Surrogate-model predictions

C [Fd-3m], germanium replacing a carbon atom paired with a Li_i interstitial; surrogate HSE06; binding energy at E_F = the conduction band's bottom 1.48 eV
silicon, interstitial Cl next to interstitial Co; ML-predicted HSE06 (remark: shallow levels aren't counted); energy of the +2/+1 transition above the valence band top 0.57 eV
wurtzite GaN, Hf on Ga's site next to Nb on Ga's site; ML-estimated HSE06 (remark: shallow levels aren't counted); E(+1/0) − E_VBM 3.19 eV
α-quartz SiO2, Ga on Si's site next to Zn on Si's site; ML-predicted HSE06; binding energy at E_F = the valence band's top 0.97 eV